Machine-learning estimates, not calculations

film of LuRh₂(100) on ZnTe(100) by ML-estimated r2SCAN+rVV10 (remark: this method failed a lab check: work of separation) => work of separation (WoS) 1.88 J/m2
film of Ba₄Sb₂O(001) on IrF₃(101̄4) by ML-estimated r2SCAN+rVV10 => work of separation (WoS) 2.3 J/m2
film of LaRh(010) on BAs(110) by ML-estimated r2SCAN+rVV10 (remark: this method failed a lab check: work of separation) => work of separation (WoS) 1.57 J/m2
film of Cu₂SnTe₃(010) on TiRu(110) by ML-estimated r2SCAN+rVV10 => work of separation (WoS) 2.2 J/m2
film of hexagonal NbN(101̄0) on Ge(110) by ML-estimated r2SCAN+rVV10 (remark: this method failed a lab check: work of separation) => work of separation (WoS) 1.31 J/m2
film of RuAl(110) on TmNiSb(100) by ML-estimated r2SCAN+rVV10 (remark: this method failed a lab check: work of separation) => work of separation (WoS) 2.81 J/m2
film of Th(100) on Mo₃Si(111) by ML-estimated r2SCAN+rVV10 => work of separation (WoS) 3.63 J/m2
Na(110)/MoO₂(100) (tugarinovite structure) by ML-estimated r2SCAN+rVV10 (remark: this method has passed no lab check, and failed one on pairs that react) => interfacial cleavage energy 1.35 J/m2
P-31m Ta2N(10-10) on Pnma Sr2Si(100) by ML-estimated r2SCAN+rVV10 (remark: this method failed a lab check: work of separation) => work of separation (WoS) 1.79 J/m2
film of ZnFe₂O₄(100) on BaSnO₃(100) by ML-estimated r2SCAN+rVV10 => work of separation (WoS) 1.96 J/m2
film of TiSb₂(101) on CoPt(101) by ML-estimated r2SCAN+rVV10 => work of separation (WoS) 2.65 J/m2
film of Os(101̄0) on BeAl₂O₄(100) by ML-estimated r2SCAN+rVV10 (remark: this method failed a lab check: work of separation) => work of separation (WoS) 2.62 J/m2